# Learned estimates of DFT results for possibly hypothetical materials (not calculations)

With ML-r2SCAN+U, we obtain for triclinic Ti3Cu2O7 (P-1) a hole effective mass of 8 m_e. With ML-r2SCAN+rVV10, we obtain for Tl2CdGeSe4 (I-42m) a hole effective mass of 0.6 m_e. With ML-r²SCAN, we obtain for ZnBeAlSi2N5 (P1) a hole effective mass of 1.6 m_e. Calculations on K3CsIn2Cl6 (P-1) with ML-r2SCAN+rVV10 yield a hole effective mass of 6 m_e.